Predictions of a model fitted to DFT

MgNiO$_{2}$ in No. 141 by ML-r2SCAN => gap to the next-higher conduction band in the same spin channel 0.0 eV
AgNiCdMnO$_{4}$ in No. 143 by ML-r²SCAN+U => gap to the next-higher conduction band in the same spin channel 0.8 eV
Mn$_{3}$Fe$_{2}$CuV$_{6}$O$_{24}$ in No. 2 by ML-r²SCAN+U => gap to the next-higher conduction band in the same spin channel 0.3 eV
Li2Fe5H2Cl14 in C2 by ML-r²SCAN+U+rVV10 => gap to the next-higher conduction band in the same spin channel 0.0 eV
C$_{4}$H$_{14}$MnS$_{8}$O$_{6}$ in No. 2 by ML-r²SCAN+rVV10 => gap to the next-higher conduction band in the same spin channel 0.1 eV
YbSnO(RuO4) in P-1 by ML-r²SCAN+U => gap to the next-higher conduction band in the same spin channel 0.0 eV
CrPd$_{3}$O$_{9}$ in No. 9 by ML-r2SCAN => gap to the next-higher conduction band in the same spin channel 0.0 eV
Mg3Cu4O7 in Immm by ML-r²SCAN+U => gap to the next-higher conduction band in the same spin channel 0.1 eV
WVO$_{5}$ in No. 15 by ML-r²SCAN+U => gap to the next-higher conduction band in the same spin channel 0.1 eV
Cr$_{2}$MgSrO$_{8}$ in No. 148 by ML-r²SCAN+U => gap to the next-higher conduction band in the same spin channel 0.0 eV
Np$_{2}$Pr$_{4}$Na$_{6}$Te$_{9}$S$_{3}$ in No. 2 by ML-r²SCAN+rVV10 => gap to the next-higher conduction band in the same spin channel 0.1 eV
C$_{14}$H$_{12}$Fe$_{3}$V$_{2}$O$_{12}$ in No. 2 by ML-r²SCAN+rVV10 => gap to the next-higher conduction band in the same spin channel 0.0 eV
Na2NpHfN4 in P2/m by ML-r2SCAN => gap to the next-higher conduction band in the same spin channel 0.1 eV
VCrSr$_{2}$O$_{7}$ in No. 8 by ML-r²SCAN+U => gap to the next-higher conduction band in the same spin channel 0.1 eV
MoNdBa$_{2}$O$_{6}$ in No. 12 by ML-r²SCAN+U => gap to the next-higher conduction band in the same spin channel 0.2 eV
C$_{4}$H$_{6}$CuBr$_{6}$Na$_{2}$O$_{4}$ in No. 13 by ML-r²SCAN+rVV10 => gap to the next-higher conduction band in the same spin channel 0.0 eV
Sn2TiVO6 in C2/m by ML-r²SCAN+U => gap to the next-higher conduction band in the same spin channel 0.3 eV
YCeO2Se in I4mm by ML-r2SCAN => gap to the next-higher conduction band in the same spin channel 0.2 eV
MoCeO$_{4}$Cl in No. 7 by ML-r²SCAN+U => gap to the next-higher conduction band in the same spin channel 0.0 eV
Hf$_{2}$MnTl$_{2}$S$_{6}$ in No. 12 by ML-r²SCAN+rVV10 => gap to the next-higher conduction band in the same spin channel 0.0 eV
CrBiSr$_{3}$O$_{6}$ in No. 167 by ML-r²SCAN+U => gap to the next-higher conduction band in the same spin channel 0.0 eV
Co$_{2}$Nd$_{2}$SrSi$_{3}$O$_{12}$ in No. 142 by ML-r²SCAN+U => gap to the next-higher conduction band in the same spin channel 0.0 eV
Mo$_{2}$EuRbO$_{8}$ in No. 15 by ML-r2SCAN => gap to the next-higher conduction band in the same spin channel 0.0 eV
MnMgBaTe$_{3}$ in No. 15 by ML-r²SCAN+rVV10 => gap to the next-higher conduction band in the same spin channel 0.2 eV
NiFe$_{3}$Nb$_{2}$P$_{6}$O$_{24}$ in No. 1 by ML-r²SCAN+U => gap to the next-higher conduction band in the same spin channel 0.0 eV
Na$_{3}$PuP$_{2}$O$_{8}$ in No. 12 by ML-r2SCAN => gap to the next-higher conduction band in the same spin channel 0.0 eV
Mn$_{4}$Be$_{3}$O$_{7}$ in No. 111 by ML-r²SCAN+U => gap to the next-higher conduction band in the same spin channel 1.3 eV
MnU$_{7}$Sr$_{7}$Br$_{45}$ in No. 148 by ML-r²SCAN+U => gap to the next-higher conduction band in the same spin channel 0.0 eV
CeNaSiSe$_{4}$ in No. 19 by ML-r²SCAN+rVV10 => gap to the next-higher conduction band in the same spin channel 0.0 eV
Al$_{12}$Mn$_{12}$Te$_{5}$Se$_{10}$S$_{10}$O$_{5}$ in No. 84 by ML-r²SCAN+rVV10 => gap to the next-higher conduction band in the same spin channel 0.0 eV
GaCu$_{2}$LaBi$_{2}$O$_{8}$ in No. 6 by ML-r²SCAN+U => gap to the next-higher conduction band in the same spin channel 0.1 eV
RuSnB$_{2}$O$_{6}$ in No. 2 by ML-r²SCAN+U => gap to the next-higher conduction band in the same spin channel 0.3 eV